Surrogate-model predictions for materials that may not exist (not simulated directly).

[ML-HSE06] tetragonal As₄In₂MgSi (space group I-42m), Zn_Si center (remark: further charges may be stable): (-1/0) defect level above the top of the valence band = 0.15 eV
[ML-r²SCAN with HSE06 band edges] CsHgB5O9 (space group P21/c), Zn on B's site (remark: further charges may be stable): (-1/0) defect level above the top of the valence band = 1.66 eV
[ML-HSE06] orthorhombic S₇Sn₂Sr₃ (space group Pbam), Sn_Sr center (remark: further charges may be stable): (-1/0) defect level above the top of the valence band = 1.55 eV
[ML-r²SCAN+rVV10 with HSE06 band edges] tetragonal Cu₂WS₄ (copper tungsten sulfide) (space group I-42m), N_S center (remark: further charges may be stable): (-1/0) defect level above the top of the valence band = 0.92 eV
[ML-HSE06] monoclinic PbSe₂Sn (space group P2₁/c), V_Sn center (remark: further charges may be stable): (-1/0) defect level above the top of the valence band = 0.04 eV
[ML-r²SCAN with HSE06 band edges] Sr2CoN2 (space group C2/m), C on N's site (remark: further charges may be stable): (-1/0) defect level above the top of the valence band = 1.12 eV
[ML-r²SCAN with HSE06 band edges] orthorhombic CaGeSr (space group Pnma), Li_Ca center (remark: further charges may be stable): (-1/0) defect level above the top of the valence band = 0.00 eV
[ML-DD-RSH-CAM] trigonal CaO₆TeTi (space group P312), F_O center (remark: further charges may be stable): (-1/0) defect level above the top of the valence band = 4.85 eV